Values estimated by a neural network for possibly hypothetical materials (not calculations).

ML-r2SCAN gives Nb6C5 on BeTe(110) an interface energy of 1.40 J/m².
ML-r2SCAN gives Hf2Pd on BeTe(001) an interface energy of 0.61 J/m².
ML-r2SCAN predicts that the ZrNi2Ga/AlGaN2(0001) contact has an interface energy of 0.86 J/m².
ML-r2SCAN gives Mo3Ge on CdSe(000-1) an interface energy of 1.25 J/m².
ML-r2SCAN predicts that the Nb3Pt/AlN(000-1) contact has an interface energy of 2.32 J/m².
ML-r2SCAN predicts that the Pd3Pb/ZnO(0001) contact has an interface energy of 1.06 J/m².
ML-r2SCAN gives the RuB2/Ge(100) contact an interface energy of 1.41 J/m².
ML-r2SCAN gives the ZrIr2/Si(110) contact, with interfacial Be an interface energy of -0.07 J/m².
ML-r2SCAN gives the OsO2/InAlP2(110) contact an interface energy of -3.70 J/m².
ML-r2SCAN gives K on GaAs(001) an interface energy of -0.28 J/m².
ML-r2SCAN gives TaSi2 on InAlAs2(001) an interface energy of 1.60 J/m².
ML-r2SCAN predicts that the Er3Si5/c-BN(001) contact has an interface energy of 2.86 J/m².
ML-r2SCAN gives the PdTe2/O-terminated diamond(100) contact an interface energy of -1.05 J/m².
ML-r2SCAN predicts that the HfRh/ZnSe(110) contact has an interface energy of 0.27 J/m².
ML-r2SCAN gives the Sc2Pt/Cd2SeTe(001) contact an interface energy of -0.74 J/m².
ML-r2SCAN predicts that the Zr2Co/AlN(0001) contact has an interface energy of 1.56 J/m².